C7H7N2O8Pr (space group P-1, triclinic) by ML-r2SCAN+rVV10 -> hole mass 12 m_e
Ni2HfO4 (space group I4_1/amd, tetragonal) by ML-r2SCAN+U -> hole mass 2.5 m_e
Sn12H8CdN10S2 (space group Aea2, orthorhombic) by ML-r2SCAN+rVV10 -> hole mass 1.3 m_e
GaS2 (space group P2_1, monoclinic) by ML-r2SCAN+rVV10 -> hole mass 2.0 m_e
Ba2P3W2IO16 (space group C2/m) by ML-r2SCAN+U -> hole mass 7 m_e
Ba3Sn2TeSeO5 (space group P-1) by ML-r2SCAN+rVV10, averaged at 300 K -> mean hole mass 1.0 mₑ
Cs2Ce2TeS3 (space group P3m1, trigonal) by ML-r2SCAN+rVV10 -> hole mass 38 m_e
Lu2NiO4 (space group Pbca, orthorhombic) by ML-r2SCAN+U -> hole mass 2.7 m_e
YMo2F11 (space group Ibam, orthorhombic) by ML-r2SCAN+U -> hole mass 11 m_e
Er2Au5F21 (space group P-1, triclinic) by ML-DFT (r2SCAN) -> hole mass 20 m_e
CsTeSe2F (space group P2_1/c, monoclinic) by ML-DFT (r2SCAN) -> hole mass 1.5 m_e
NaAcAs2S6 (space group P-1) by ML-DFT (r2SCAN) -> hole mass 1.7 m_e